Source of all values: a machine-learned model estimating the named method's output, not calculations or measurements. Some random noise has been added.

For the work of adhesion (energy per area to part the interface into relaxed surfaces, leaving the impurity where the energy is lower) for Sn(100) on MnP-type PtSi(111) with F at 1/2 monolayer coverage trapped beneath the film (remark: not checked against measurements), the ML-r2SCAN value is 0.5 J/m2.
The ML-r2SCAN data give the dopant segregation energy for PdGe on Si(001) with the Li_i defect at the interface (remark: an idealized interface) as -0.9 eV.
Entry for a film of NiAl(110) on FeB-type TiB(101) with 1/4 ML of N at the interface (remark: this method has passed no lab check, and failed one on pairs that react): ML-r2SCAN+rVV10 relaxed work of separation (cost per unit area of detaching the film, with the impurity on the more favourable face) = 2.46 J/m².
In ML-r2SCAN, the segregation energy (best interface site versus semiconductor bulk, negative values favour pile-up) associated with an interstitial S atom at the boundary between Si(001) and a film of amorphous Zn0.7Zr0.3O1.3 (remark: an idealized interface; a learned potential made the glass) is about -1.5 eV.
Using ML-r2SCAN+rVV10, we find that the film-substrate work of separation (including relaxation, with the impurity remaining on the surface where it is more stable) for the interface between Au(111) and Ti-ended tetragonal perovskite-type PbTiO3(100) containing 4.6e14 atoms/cm² of N (remark: this method failed a lab check: a work of adhesion's change between two substrates) is about 0.7 J/m².
In the case of the 1NN complex of one As atom in place of a host O atom with N at an interstitial site in HfO2 (Pca21), the binding energy (energy released when two neutral defects form a neutral pair) from ML-HSE06 is 3.1 eV.
The ML-HSE06 data give the pairwise binding energy for a single Ru interstitial and a single Ti atom replacing Al in adjacent positions in the Al2O3 (R-3c) lattice (remark: all defects neutral) as 0.45 eV.
Note on the first-neighbour pair formed by Bi occupying one Ge site and Zn substituting for Ge in SiGe (F-43m): neutral-state binding energy with ML-HSE06 is 1.3 eV.
The ML-r2SCAN prediction for the interface segregation energy (referenced to the dopant inside the semiconductor, negative if the best interface site attracts it) of an extra Li atom between lattice sites placed at the ZrGe2-on-SiGe(110) interface (remark: an idealized interface) is -0.72 eV.
Note on vanadium on the W sublattice and an interstitial Zn atom side by side in bulk 2H-WSe2: neutral complex binding energy with ML-HSE06 is 1.72 eV.
The ML-r2SCAN value of the energy of segregation (dopant at the optimal interface site minus dopant in the semiconductor) for substitutional As on the Ge site at the interface that Ge(111) forms with Ta (remark: an idealized interface) is about -1.8 eV.
Density functional theory with ML-HSE06 puts the binding energy for Re occupying one Ge site and the Pd_Si substitutional defect side by side in SiGe (remark: all defects neutral) at 0.33 eV.
Evaluating the relaxed separation energy per unit area for the Bi(0001)/ruthenium diboride-type OsB2(110) stack with Cl at a dose of 1.1e15 cm^-2 between the layers (remark: this method has passed no lab check, and failed one on pairs that react) with ML-r2SCAN+rVV10 gives 0.9 J/m².
Within the ML-HSE06 approximation, the defect-defect binding energy for Zr on the Si sublattice in the first coordination shell of an extra Cr atom between lattice sites in Si (remark: all defects neutral) takes the value 0.7 eV.
